Estimates from a network trained on simulations for known or invented materials (not first-principles results)

We ran ML-r2SCAN on TbAu5Ir (space group Cmcm) and found that its single-crystal elastic constant C66 is 37 GPa. We ran ML-r2SCAN on MgZnSn2As4 (space group Pc) (at 300 K) and found that its heat-capacity-weighted relative anharmonic linewidth (% of phonon frequency) is 0.8. When the (011) surface of Na2CoSiO4 (space group Pc) (from the bulk band edges) is calculated with ML-r2SCAN+U, the E_vac − E_CBM is 1.4 eV. When MgZn3Te4 (space group Amm2) is calculated with ML-r2SCAN+rVV10, the m_e* along c is 0.15 m₀.